Machine-learning estimates, not calculations

β-Si3N4, nearest-neighbor pair of interstitial H and a Zr atom occupying a Si site | ML-predicted HSE06 (remark: shallow levels aren't counted) | ε(+1/-1) referenced to the valence band edge: 3.01 eV
hafnon, HfSiO4, Ta on Si's site next to interstitial N | estimated HSE06 (remark: shallow levels aren't counted) | +1/0 level, VBM-referenced: 2.41 eV
Si, Cr(i) with charge +1, diamond-cubic | ML-estimated HSE06 | migration barrier: 0.74 eV
Sc2O3 (Ia-3), Be on interstitial sites in charge state +2, bixbyite | estimated HSE06 | hopping barrier for long-range diffusion: 1.85 eV
3C-SiC, F_i-Fe_i pair | surrogate HSE06 (remark: shallow levels aren't counted) | thermodynamic +2/+1 level above the valence band: 0.5 eV
cubic GaP, complex of Be occupying one Ga site and the Nb-on-Ga substitution at nearest-neighbour separation | ML-predicted HSE06 | fixed-charge binding energy (q = +1): 0.64 eV
c-BN, Ta-on-B substitution next to the F interstitial | estimated HSE06 | binding energy evaluated at mid-gap: 2.59 eV
germanium, C substituting Ge and migrating via a Ge vacancy, q = +1 | estimated r2SCAN | kinetic barrier to long-range diffusion: 2.3 eV
α-Al2O3, substitutional Ta on the Al sublattice diffusing with a Al vacancy [-1] | estimated r2SCAN | migration energy: 2.8 eV
cubic In2O3, Fe interstitial in the first coordination shell of the P_In substitutional defect | ML-estimated HSE06 | binding energy with pair and constituents neutral: 1.25 eV
alpha-quartz SiO2 (P3221), first-neighbour pair formed by N occupying one O site and one P atom in place of a host O atom | ML-estimated HSE06 (remark: shallow levels aren't counted) | transition level above valence band (+3/+2): 0.44 eV
C-type Y2O3, Ag replacing an Y atom paired with a missing O atom | estimated HSE06 (remark: shallow levels aren't counted) | transition level above valence band (+1/0): 1.25 eV